# Machine-learning estimates (not calculations)

Q: What does ML-DFT-r2SCAN give for the (0001) surface of Ca3Zn3Ga4C4Se4 (space group R-3m)?
A: The surface energy is 0.39 J/m².

Task: estimate the ML-DFT-r2SCAN result for Sc4Al2InCo6Pd3(0001) surface (space group R-3m).
Answer: surface energy 1.68 J/m²